Estimated by a model fitted to DFT

| Formula | Theory | Interfacial work of separation [J/m²] |
|---|---|---|
| tetragonal TaNi2 (110)/hexagonal WN (0001) interface | ML-predicted r2SCAN+rVV10 | 5.8 |